Estimated by a model fitted to DFT

estimated HSE06 run on diamond cubic Si, interstitial H next to interstitial Na finished: Fermi-level-dependent binding energy at the conduction band's bottom = 1 eV
ML-predicted HSE06 run on monoclinic HfO2, lithium interstitial beside beryllium replacing a hafnium atom finished: pair binding energy for a Fermi level at mid-gap = 1.81 eV
ML-estimated HSE06 run on bulk hexagonal BN, Ba_B-Ni_i complex finished: fixed-charge binding energy (q = +1) = 2.28 eV
ML-predicted HSE06 run on SiGe, ordered as zinc blende (the real alloy is random), In in place of one Si atom paired with a H_i interstitial finished: binding energy associated with In_Si(-1) + H_i(+1) → In_Si–H_i(0) = 0.66 eV
surrogate HSE06 run on Si2N2O, vacancy-mediated C_N (V_N partner) in charge state 0, orthorhombic finished: migration barrier = 4.66 eV
ML-predicted HSE06 run on diamond, B atom occupying a C site paired with a Co_i interstitial finished: binding energy, neutral complex from neutral partners = 5.42 eV
ML-predicted HSE06 run on 4H-SiC, complex of a F_C substitution and interstitial Cl finished: binding energy, neutral complex from neutral partners = 4.06 eV
estimated HSE06 run on wurtzite GaN [P63mc], nearest-neighbour configuration of Y on the Ga sublattice and Si on the N sublattice (remark: shallow levels aren't counted) finished: energy of the +4/+3 transition above the valence band top = 0.24 eV
ML-HSE06 run on theta-Al2O3, Cl_O-Zr_Al pair finished: binding energy evaluated at mid-gap = -0.59 eV
ML-HSE06 run on Ga2O3 [C2/m], Pd migration by the interstitial mechanism, β-phase, charge +2 finished: migration barrier = 0.95 eV
surrogate HSE06 run on rutile (TiO2), Ti vacancy adjacent to C at a site normally held by Ti finished: Fermi-level-dependent binding energy at the host's own trapped hole's level = 0.96 eV
estimated HSE06 run on bixbyite Sc2O3, complex of an interstitial Cr atom and the Sc monovacancy at nearest-neighbour separation (remark: shallow levels aren't counted) finished: transition level above valence band (0/-1) = 3.01 eV
ML-estimated HSE06 run on monoclinic ZrO2, nearest-neighbour configuration of In on the Zr sublattice and the Cr interstitial (remark: shallow levels aren't counted) finished: ε(0/-1) − E_V = 4.19 eV
ML-estimated HSE06 run on HfZrO4 [Pc], In_Hf-K_Zr complex, an ordered alloy (remark: shallow levels aren't counted) finished: +1/0 thermodynamic level (from VBM) = 0.64 eV
ML-estimated HSE06 run on wurtzite AlN, one Zn atom in place of a host Al atom and one C atom in place of a host N atom on neighbouring sites finished: binding energy (positive if they attract) (C_N(+1) + Zn_Al(+1) → C_N–Zn_Al(+2)) = 2.45 eV
ML-estimated HSE06 run on ZnSe [F-43m], tungsten migration by the interstitial mechanism, zinc-blende, charge +6 finished: long-range migration barrier = 1.98 eV
estimated HSE06 run on wurtzite ZnO, I replacing an O atom next to Mo substituting for Zn finished: binding energy (positive if they attract) (I_O(+1) + Mo_Zn(+1) + e⁻ → I_O–Mo_Zn(+1)) = -0.12 eV
ML-predicted HSE06 run on hexagonal La2O3, single Cl atom replacing O immediately neighbouring a vacancy left by a missing O atom finished: energy released by the reaction Cl_O(+3) + v_O(+2) → Cl_O–v_O(+5) = -0.37 eV
surrogate r2SCAN run on Ge [Fd-3m], migration of interstitial Ti, diamond-cubic, charge 0 finished: hopping barrier for long-range diffusion = 1.1 eV
estimated HSE06 run on α-quartz SiO2, interstitial Li with the N interstitial as its nearest neighbour (remark: shallow levels aren't counted) finished: ε(0/-2) referenced to the valence band edge = 7.67 eV
ML-predicted HSE06 run on bixbyite Y2O3, Fe_i-Ni_i complex (remark: shallow levels aren't counted) finished: energy of the +2/+1 transition above the valence band top = 2.85 eV
surrogate HSE06 run on cubic In2O3, Sn occupying one In site with Te at a site normally held by O as its nearest neighbour (remark: shallow levels aren't counted) finished: E(+3/+1) − E_VBM = 0.91 eV
ML-predicted HSE06 run on InGaZnO4 [P2/m], complex of titanium in place of one zinc atom and interstitial manganese, an ordered alloy finished: equilibrium binding energy at mid-gap = -1.32 eV
surrogate r2SCAN run on GaP, Be_Ga + V_Ga complex [-4], zinc-blende finished: migration barrier = 2.08 eV